All results below come from a machine-learned surrogate that estimates what the named method would give; none is a calculation or measurement. Some random noise has been added.

Question: For NiAl(110) on rock salt-type HfN(001) with 8.7e14 atoms/cm² of F trapped beneath the film (remark: this method has passed no lab check, and failed one on pairs that react), what is the relaxed work of separation (impurity left on the energetically preferred surface) in ML-estimated r2SCAN+rVV10? Answer: 0.9 J/m2.
Method: ML-estimated r2SCAN+rVV10; property: interfacial work of separation (both surfaces relaxed, impurity retained by the one that binds it more strongly); structure: Al3Sc(111) on delafossite-type PtCoO2(01-12) with 7.4 atoms of C per square nanometre trapped beneath the film (remark: this method has passed no lab check, and failed one on pairs that react); value: 1.6 J/m2.
The ML-estimated r2SCAN relaxed work of separation (impurity left on the energetically preferred surface) for an overlayer of Co(0001) on B-type pentoxide-type Ta2O5(100) with B at 2/3 monolayer coverage at the buried interface (remark: not checked against measurements) is 0.7 J/m2.
Density functional theory with ML-estimated r2SCAN puts the relaxed interfacial work of separation for Ir(111) on HfO2(110) (polar orthorhombic hafnia type) with O at an areal density of 13.7 nm^-2 where the two meet (remark: not checked against measurements) at 0.0 J/m2.
In this work, the relaxed film-substrate work of separation for the Pb(111)/ZrO2(-111) (baddeleyite type) boundary decorated with 7.5e14 atoms/cm² of S (remark: not checked against measurements) at the ML-estimated r2SCAN level is 0.2 J/m2.
The ML-estimated r2SCAN+rVV10 work of separation (relaxed separated slabs minus the joined interface, per unit area, with the impurity on its preferred side) for a film of Cr(110) on matlockite-type LaOBr(001) with an amount of O equivalent to 0.44 ML at the interface (remark: this method failed a lab check: a work of adhesion's change between two substrates) is 0.61 J/m2.
Checked the ML-estimated r2SCAN+rVV10 work of separation (relaxed separated slabs minus the joined interface, per unit area, with the impurity on its preferred side) for the Os(0001)/Fe2P-type Pd2Si(11-21) interface with O at a dose of 3.8e14 cm^-2 (remark: this method has passed no lab check, and failed one on pairs that react) and got 3.19 J/m2.
The entry for CuZn(110) on C40-type TaSi2(11-21) with Zr at 13.9 atoms per nm² trapped beneath the film (remark: not checked against measurements) records the ML-estimated r2SCAN film-substrate work of separation (including relaxation, with the impurity remaining on the surface where it is more stable) as about 2.7 J/m2.
For a system consisting of the In(101)/Mn5Si3-type Ti5Si3(10-10) junction incorporating 9.7e14 Mn atoms per square centimetre (remark: this method has passed no lab check, and failed one on pairs that react), the ML-estimated r2SCAN+rVV10 interfacial work of separation is 3.1 J/m2.
If you need the relaxed separation work (lower of the values for leaving the impurity on the film or on the substrate) for an overlayer of Ir(111) on rock salt-type KCl(001) with an amount of N equivalent to 0.53 ML at the buried interface (remark: this method failed a lab check: a work of adhesion's change between two substrates), ML-estimated r2SCAN+rVV10 gives 0.30 J/m2.
ML-estimated r2SCAN puts the work of separation (relaxed separated slabs minus the joined interface, per unit area, with the impurity on its preferred side) for Ru(0001) deposited over B at a coverage of 0.12 ML on Fe2P-type Pd2Si(11-21) (remark: not checked against measurements) at 3.50 J/m2.
[ML-estimated r2SCAN] The work of separation for Si-terminated X1 oxyorthosilicate-type La2SiO5(010) covered first with H at an areal density of 11.3 nm^-2 and then with Au(111) (remark: not checked against measurements) is 0.07 J/m2.
The relaxed work of adhesion obtained with ML-estimated r2SCAN+rVV10 for the interface between Pd(001) and TiO2(110) (rutile type) containing C at a dose of 1.2e15 cm^-2 (remark: this method failed a lab check: a work of adhesion's change between two substrates) is 1.23 J/m2.
Within the ML-estimated r2SCAN+rVV10 approximation, the film-substrate work of separation (including relaxation, with the impurity remaining on the surface where it is more stable) for C49-type HfSi2(101) coated with NiAl(110), with 2.0 atoms/nm² of B at the boundary (remark: this method has passed no lab check, and failed one on pairs that react) takes the value 2.8 J/m2.
